Estimated by a model fitted to DFT

When I4/mmm Y2BiO2(001) on P6/mmm NdGa2(10-12) is calculated with ML-estimated r2SCAN+rVV10, the work of separation is 2.1 J/m^2. We ran ML-estimated r2SCAN+rVV10 on Zr5Te4(110) [I4/m] grown on manganese selenide (100) [Fm-3m] (remark: this method failed a lab check: work of separation) and found that its work of separation is 0.9 J/m^2. We ran ML-estimated r2SCAN+rVV10 on calcium stannate (010) [Pnma] grown on indium phosphide (110) [F-43m] and found that its work of separation is 1.1 J/m^2. We ran ML-estimated r2SCAN+rVV10 on calcium cyanamide (11-20) [R-3m] grown on potassium telluride (110) [Fm-3m] and found that its work of separation is 0.7 J/m^2. We ran ML-estimated r2SCAN+rVV10 on tantalum nitride (11-20) [P-6m2] grown on Ba2OTe(001) [P4/nmm] (remark: this method failed a lab check: work of separation) and found that its work of separation is 1.5 J/m^2. We ran ML-estimated r2SCAN+rVV10 on calcium bromide (110) [Pnnm] grown on tellurium dioxide (101) [P4_12_12] and found that its work of separation is 0.3 J/m^2. We ran ML-estimated r2SCAN+rVV10 on Pm-3n Mo3Si(100) on Fm-3m Ag(110) and found that its work of separation is 2.6 J/m^2. When tantalum dioxide (101) [P4_2/mnm] grown on Ru4Si3(010) [Pnma] is calculated with ML-estimated r2SCAN+rVV10, the work of separation is 2.4 J/m^2. We ran ML-estimated r2SCAN+rVV10 on diplatinum silicide (112) [I4/mmm] grown on titanium monoselenide (10-10) [P6_3/mmc] and found that its work of separation is 1.4 J/m^2. When aluminum(001) bonded to anti-CdI2-type diniobium carbide (01−11) is calculated with ML-estimated r2SCAN+rVV10 (remark: this method has passed no lab check, and failed one on pairs that react), the work of separation is 3.2 J/m^2. We ran ML-estimated r2SCAN+rVV10 on indium monotelluride (100) [Fm-3m] grown on pentatungsten trisilicide (100) [I4/mcm] and found that its work of separation is 1.6 J/m^2. When dititanium nitride (210) [P4_2/mnm] grown on gallium oxide (01-12) [R-3c] is calculated with ML-estimated r2SCAN+rVV10 (remark: this method failed a lab check: work of separation), the work of separation is 3.2 J/m^2.